{"compound": "Sr-Pd-Sn compound SrPd2Sn2", "space_group": "Fddd", "method": "ML-r2SCAN", "real part ε1 of the complex permittivity for 633 nm light": -7}
{"compound": "cesium potassium chloride (CsK3Cl4)", "space_group": "R-3c", "method": "ML-r²SCAN shifted to the HSE06 gap with spin–orbit coupling", "long-wavelength birefringence": 0.003}
{"compound": "PdGeS", "space_group": "Pca2_1", "method": "ML-r2SCAN", "maximum shear piezoelectric charge constant [pC/N]": 5}
{"compound": "amorphous Si76Fe24 at 2.550 g/cm³", "method": "ML-r²SCAN+rVV10", "remark": "a learned potential made the glass; the potential biases the coordination", "average coordination number Z": 5}
{"compound": "C10H22Br4N2Pd", "space_group": "P21/c", "method": "ML-r²SCAN+rVV10", "VB1–VB2 splitting [eV]": 0.00}
{"compound": "Y9Sc3Sn2S10", "space_group": "C2/m", "method": "ML-r²SCAN+rVV10", "ratio of absorption cross-section to particle volume for a small sphere suspended in water at wavelengths of 700 to 1350 nm [μm²/μm³]": 15}
{"compound": "Ga2Fe10SiMo5Au2", "space_group": "I4/m", "method": "ML-r2SCAN", "saturation magnetisation μ_0M_s [T]": 0.00}
{"compound": "Sr2Y3SnPd2O10", "space_group": "R3", "method": "ML-r2SCAN", "linear pressure coefficient of Eg [meV/GPa]": 5}
{"compound": "Sr3OS2", "space_group": "P-3m1", "method": "ML-r²SCAN+rVV10 and r²SCAN", "sum of IR intensities [km/mol]": 2712}
{"compound": "Er3LuBi6Pb3O15", "space_group": "P-1", "method": "ML-r2SCAN", "electron-polaron mass m_pol [m₀]": 0.6}
{"compound": "magnesium beryllium telluride (Mg3BeTe4)", "space_group": "I-42m", "method": "ML-r²SCAN+rVV10 and r²SCAN", "electron Fröhlich coupling constant": 0.6}
{"compound": "CaGd2Ga2HgTe4O4", "space_group": "P-1", "system": "at 300 K", "method": "ML-r2SCAN", "heat-capacity-weighted anharmonic linewidth (% of frequency)": 3.8}
{"compound": "scandium gallium germanide (ScGa2Ge)", "space_group": "P4/mmm", "method": "ML-r2SCAN", "best-axis ρλ [×10⁻¹⁶ Ω m²]": 9}
{"compound": "La2Mg12Sc5Ti2Tl6", "space_group": "R3m", "method": "ML-r2SCAN", "unscreened Drude plasma energy [eV]": 1.8}
{"compound": "lithium scandium vanadium oxide (Li3ScV2O8)", "space_group": "P-3m1", "method": "ML-r²SCAN with spin–orbit coupling", "CB spin splitting [meV]": 0}
{"compound": "HfPtGeAl", "space_group": "P4mm", "method": "ML-r2SCAN", "energy of formation including the spin-orbit interaction [eV per atom]": -0.8}